These calculated values have been blurred a little, so none is exact

When La on Hf's site next to Si on Hf's site in monoclinic HfO2 (P21/c) is calculated with approximate HSE06, the fixed-charge binding energy (q = -1) is 1.02 eV. We ran approximate HSE06 on C on Al's site next to Ge on Al's site in alpha-Al2O3 (R-3c) and found that its reaction energy gain for C_Al(+1) + Ge_Al(+1) → C_Al–Ge_Al(+2) is 0.3 eV. We ran approximate HSE06 on Be on Ga's site next to Ga on Sb's site in zinc-blende GaSb (remark: Ga_Sb(0) may not be converged) and found that its binding energy (positive if they attract) (between neutral defects) is 0 eV. We ran approximate HSE06 on the V_In-H_i pair in bixbyite In2O3 (remark: the host may rearrange around v_In–H_i(+1)) and found that its binding energy (positive if they attract) (v_In(0) + H_i(+1) → v_In–H_i(+1)) is 1.32 eV. We ran approximate HSE06 on a P_In substitution paired with S substituting for P in zinc-blende InP and found that its energy gain upon P_In(0) + S_P(+1) → P_In–S_P(+1) is 1.16 eV. We ran approximate HSE06 on F on O's site next to Nb on Zr's site in monoclinic ZrO2 (P21/c) and found that its E_B (neutral) is 1.28 eV. We ran approximate HSE06 on a complex of La substituting for Hf and substitutional La on the Hf sublattice in Hf0.5Zr0.5O2 in hafnia's polar orthorhombic form, with Hf and Zr in alternate (001) planes (remark: the host may rearrange around La_Hf–La_Hf(0); La_Hf–La_Hf can rearrange into a lower defect) and found that its E_B (neutral) is 0.43 eV. When Ge on Y's site next to Hf on Y's site in bixbyite Y2O3 is calculated with approximate HSE06, the binding energy (positive if they attract) (between neutral defects) is 3.07 eV. We ran approximate HSE06 on Ga on Sn's site next to Ga on Sn's site in rutile SnO2 (remark: the host may rearrange around Ga_Sn–Ga_Sn(+1)) and found that its stabilization energy of the pair in Ga_Sn(0) + Ga_Sn(+1) → Ga_Sn–Ga_Sn(+1) is 0.38 eV. We ran approximate HSE06 on B at a site normally held by C as a nearest neighbour of H at an interstitial site in 4H-SiC and found that its binding energy (positive if they attract) (Fermi level at the valence band's top) is 1.36 eV. When Ge on Al's site next to Mg on Al's site in wurtzite AlN (P63mc) is calculated with approximate HSE06, the binding energy (positive if they attract) (between neutral defects) is 5.21 eV. We ran approximate HSE06 on interstitial H next to interstitial H in crystalline InGaZnO4, with Ga and Zn ordered in rows and found that its binding energy when E_F lies at the valence band's top is -0.14 eV. We ran approximate HSE06 on a complex of an interstitial F atom and an extra H atom between lattice sites at nearest-neighbour separation in SiGe, ordered as zinc blende (the real alloy is random) (remark: F_i can rearrange into a lower defect) and found that its binding energy (Fermi level at mid-gap) is 1.19 eV. When the Si-on-Ge substitution and the As-on-Ge substitution side by side in rutile GeO2 is calculated with approximate HSE06, the neutral-state association energy is 0.22 eV. When S at a P site beside Cd in place of one Ga atom in zinc-blende GaP (F-43m) is calculated with approximate HSE06, the binding energy at E_F = the conduction band's bottom is 0.81 eV. We ran approximate HSE06 on P at a site normally held by Ge immediately neighbouring C on the Ge sublattice in germanium and found that its binding energy with the Fermi level at the conduction band's bottom is 0.29 eV. We ran approximate HSE06 on the N_O-P_Si pair in hafnon (HfSiO4) (remark: N_O–P_Si(+6) may not be converged; the host may rearrange around N_O–P_Si(+6); N_O(+5) may not be converged; the host may rearrange around N_O(+5)) and found that its reaction energy gain for N_O(+5) + P_Si(+1) → N_O–P_Si(+6) is -1.26 eV. We ran approximate HSE06 on the Mg_Ga-Sc_Ga pair in wurtzite GaN (P63mc) and found that its fixed-charge binding energy (q = -1) is -0.54 eV. When interstitial hydrogen beside boron substituting for magnesium in B1 MgO is calculated with approximate HSE06, the binding energy (positive if they attract) (B_Mg(+1) + H_i(+1) → B_Mg–H_i(+2)) is 0.72 eV. When C on Si's site next to interstitial O in β-Si3N4 (P63/m) is calculated with approximate HSE06 (remark: C_Si–O_i(-4) can rearrange into a lower defect; some electrons of C_Si–O_i(-4) may be the host's own; C_Si–O_i(-4) may not be converged; C_Si–O_i can rearrange into a lower defect; the host may rearrange around O_i(-2)), the energy released by the reaction C_Si(-2) + O_i(-2) → C_Si–O_i(-4) is -0.66 eV. When B on Si's site next to B on Si's site in alpha-quartz SiO2 is calculated with approximate HSE06 (remark: the host may rearrange around B_Si–B_Si(0)), the binding energy with pair and constituents neutral is 1.59 eV. We ran approximate HSE06 on Zn at an interstitial site immediately neighbouring substitutional Ag on the Zn site in wurtzite ZnO and found that its binding energy (positive if they attract) (Fermi level at the valence band's top) is 0.57 eV. When F on O's site next to Mg on Ga's site in monoclinic Ga2O3 is calculated with approximate HSE06, the binding energy at E_F = mid-gap is 0.89 eV. We ran approximate HSE06 on a complex of the O monovacancy and a vacant Ti site at nearest-neighbour separation in anatase TiO2 (I41/amd) (remark: the host may rearrange around v_O–v_Ti(+1); the host may rearrange around v_Ti(-1)) and found that its binding energy associated with v_O(+2) + v_Ti(-1) → v_O–v_Ti(+1) is 0.9 eV.